These calculated values have been blurred a little, so none is exact

Q: What does approximate hybrid DFT (HSE06) give for S migration by the vacancy mechanism in HfO2 (space group Pca21) (polar orthorhombic, on O's site, paired with a vacancy of O, charge 0) (remark: At the highest saddle the closed shell isn't the lowest electronic state)?
A: The migration energy barrier along the [1 0 0] direction is 2.99 eV.

Q: What does approximate hybrid DFT (HSE06) give for the (F_{i}–Sn_{In}) defect complex in indium gallium zinc oxide (space group P2/m) (ordered alloy structure) (remark: Sn_In–F_i(0) is lower with its parts further apart; Sn_In–F_i can rearrange into a lower defect; F_i can rearrange into a lower defect)?
A: The pairing energy (neutral defects, isolated defects minus complex) is 2.78 eV.